These calculated values have been blurred a little, so none is exact

## HfO2 (Pca21), Al on Hf's site next to N on O's site
approximate HSE06 results
association energy for Al_Hf(-1) + N_O(0) → Al_Hf–N_O(-1): 0.2 eV